Estimates from a network trained on simulations for materials that may not exist

We ran ML-r2SCAN+rVV10 with HSE06 band edges on a Pd$_4$S (110)/NaYS$_2$ (10$\bar{1}$4) Schottky contact (remark: this method failed a lab check) and found that its electron barrier is 1.26 eV.